amorphous Ti0.9Ca0.1O1.9 on GaN; ML-r²SCAN with hybrid band edges (remark: a learned potential made the glass; this method failed a lab check); electron injection barrier 0.7 eV
amorphous Mg0.9Ge0.1O1.1 on Si; ML-r²SCAN with hybrid band edges, after melting in r²SCAN (remark: this method failed a lab check); electron injection barrier 1.2 eV
amorphous La0.7Ti0.3OP0.43 on GaN; ML-r²SCAN with hybrid band edges (remark: a learned potential made the glass; this method failed a lab check); electron injection barrier 1.1 eV
amorphous AlS1.29N0.14 on GaN; ML-r²SCAN with hybrid band edges (remark: a learned potential made the glass; this method failed a lab check); electron injection barrier 1.9 eV
amorphous B0.6Si0.4O1.24N0.31 on GaAs; ML-r²SCAN with hybrid band edges (remark: a learned potential made the glass; this method failed a lab check); electron injection barrier 3.9 eV
amorphous Al0.6Si0.4O1.7 on Si; ML-r²SCAN with hybrid band edges, after melting in r²SCAN (remark: this method failed a lab check); electron injection barrier 2.0 eV
amorphous Y0.6Mg0.4O1.3 on GaN; ML-r²SCAN with hybrid band edges (remark: a learned potential made the glass; this method failed a lab check); electron injection barrier 1.3 eV
amorphous Ga0.5Zr0.5O1.5N0.17 on single-layer WSe2; ML-r²SCAN with hybrid band edges (remark: a learned potential made the glass; this method failed a lab check); electron injection barrier 0.8 eV
amorphous Si0.7Dy0.3O1.85 on single-layer WSe2; ML-r²SCAN with hybrid band edges (remark: a learned potential made the glass; this method failed a lab check; 4f levels left out); electron injection barrier 2.0 eV
amorphous Si0.6Y0.4O1.1N0.47 on GaN; ML-r²SCAN with hybrid band edges (remark: a learned potential made the glass; this method failed a lab check); electron injection barrier 2.4 eV
amorphous Hf2Sc2O7 on single-layer WSe2; ML-r²SCAN with hybrid band edges (remark: a learned potential made the glass; this method failed a lab check); electron injection barrier 1.8 eV
amorphous Al2O3 on InSb; ML-r²SCAN with hybrid band edges (remark: a learned potential made the glass; this method failed a lab check); electron injection barrier 3.4 eV
amorphous Si0.9Ho0.1O1.95 on GaN; ML-r²SCAN with hybrid band edges (remark: a learned potential made the glass; this method failed a lab check; 4f levels left out); electron injection barrier 3.8 eV
amorphous Ga0.6Dy0.4O1.29N0.14 on GaN; ML-r²SCAN with hybrid band edges (remark: a learned potential made the glass; this method failed a lab check; 4f levels left out); electron injection barrier 0.8 eV
amorphous SiO1.45N0.36 on InSb; ML-r²SCAN with hybrid band edges (remark: a learned potential made the glass; this method failed a lab check); electron injection barrier 4.5 eV
amorphous Ca0.6Ti0.4O1.7 on GaN; ML-r²SCAN with hybrid band edges (remark: a learned potential made the glass; this method failed a lab check); electron injection barrier 1.6 eV
amorphous Be0.7Ta0.3O1.45 on GaN; ML-r²SCAN with hybrid band edges (remark: a learned potential made the glass; this method failed a lab check); electron injection barrier 1.9 eV
amorphous LuPrO3 on GaN; ML-r²SCAN with hybrid band edges (remark: a learned potential made the glass; this method failed a lab check; 4f levels left out); electron injection barrier 1.4 eV
amorphous Dy0.9Si0.1O1.55 on single-layer MoTe2; ML-r²SCAN with hybrid band edges (remark: a learned potential made the glass; this method failed a lab check; 4f levels left out); electron injection barrier 2.8 eV
amorphous Ho0.9Hf0.1O1.55 on Si; ML-r²SCAN with hybrid band edges (remark: a learned potential made the glass; this method failed a lab check; 4f levels left out); electron injection barrier 1.6 eV
amorphous Zr0.6P0.4O2.2 on Si; ML-r²SCAN with hybrid band edges (remark: a learned potential made the glass; this method failed a lab check); electron injection barrier 1.9 eV
amorphous Zr0.6Hf0.4O1.22N0.52 on SiGe; ML-r²SCAN with hybrid band edges (remark: a learned potential made the glass; this method failed a lab check); electron injection barrier 1.1 eV
amorphous Er0.6Zr0.4O1.7 on GaN; ML-r²SCAN with hybrid band edges (remark: a learned potential made the glass; this method failed a lab check; 4f levels left out); electron injection barrier 1.5 eV
amorphous Ta0.6Zr0.4O2.3 on 4H-SiC; ML-r²SCAN with hybrid band edges (remark: a learned potential made the glass; this method failed a lab check); electron injection barrier 0.3 eV
amorphous Be0.6Tb0.4O1.2 on SiGe3; ML-r²SCAN with hybrid band edges (remark: a learned potential made the glass; this method failed a lab check; 4f levels left out); electron injection barrier 3.0 eV
amorphous Ti0.6Ba0.4O0.97N0.42 on GaN; ML-r²SCAN with hybrid band edges (remark: a learned potential made the glass; this method failed a lab check); electron injection barrier 1.2 eV
amorphous Ca0.5Zn0.5O0.73N0.18 on GaN; ML-r²SCAN with hybrid band edges (remark: a learned potential made the glass; this method failed a lab check); electron injection barrier 0.0 eV
amorphous Ta0.7Al0.3O2.2 on GaAs; ML-r²SCAN with hybrid band edges (remark: a learned potential made the glass; this method failed a lab check); electron injection barrier 1.4 eV
amorphous Nd0.9Pr0.1O1.5 on 4H-SiC; ML-r²SCAN with hybrid band edges (remark: a learned potential made the glass; this method failed a lab check; 4f levels left out); electron injection barrier -0.3 eV
amorphous Sm0.9Ga0.1O1.5 on GaN; ML-r²SCAN with hybrid band edges (remark: a learned potential made the glass; this method failed a lab check; 4f levels left out); electron injection barrier 1.2 eV
amorphous Sn0.8Hf0.2O1.2 on GaN; ML-r²SCAN with hybrid band edges (remark: a learned potential made the glass; this method failed a lab check); electron injection barrier -0.2 eV
amorphous ZrO2 on GaP; ML-r²SCAN with hybrid band edges (remark: a learned potential made the glass; this method failed a lab check); electron injection barrier 0.9 eV